# Properties predicted by machine learning (not calculations)

| crystal | symmetry | method | predicted onset above band gap [eV] |
|---|---|---|---|
| RbSr2BO5 | Immm | ML-r2SCAN shifted to the HSE06 gap | 0.674 |